Machine-learning estimates, not calculations

ML-HSE06 run on monoclinic HfO2 (P21/c), nearest-neighbor pair of a lithium interstitial and an extra, interstitial lithium atom finished: charge-conserving binding energy for Li_i(+1) + Li_i(+1) → Li_i–Li_i(+2) = -0.1 eV